Surrogate-model predictions

Q: What does surrogate r²SCAN+rVV10 give for Ni3Si (100) on TiAl3 (112)?
A: The separation work is 4.69 J/m².

Q: What does surrogate r²SCAN+rVV10 give for ZrSe3 (101) on YScO3 (001)?
A: The separation work is 0.75 J/m².

Task: estimate the surrogate r²SCAN+rVV10 result for Ru (10-11) on Fe2O3 (01-12) (remark: this method failed a lab check: work of separation).
Answer: separation work 2.22 J/m²

Q: What does surrogate r²SCAN+rVV10 give for Rh2S3 (100) on MoO3 (100)?
A: The separation work is 0.3 J/m².